Surrogate-model predictions

Calculations on ScRh3 (110) on top of HfSe3 (001) with surrogate r2SCAN+rVV10 (remark: this method failed a lab check: work of separation) yield an ideal work of separation of 2.3 J/m². With surrogate r2SCAN+rVV10, we obtain for Al(001) on TaN(10−10) (tungsten carbide structure) (remark: this method has passed no lab check, and failed one on pairs that react) an ideal work of separation of 2 J/m².